These calculated values have been blurred a little, so none is exact

Si on the Hf site paired with a W_Hf substitution in monoclinic HfO2 was studied in approximate HSE06 (remark: some electrons of Si_Hf–W_Hf(-3) may be the host's own), where its -3/-4 ionization level above the VBM equals 4.9 eV. Within approximate HSE06, Zn substituting for Ga beside a Mg atom occupying a Ga site in zinc-blende GaAs (F-43m) (remark: Mg_Ga–Zn_Ga(-1) may not be converged) is found to have a location of ε(-1/-2) above the valence band edge of 0.75 eV.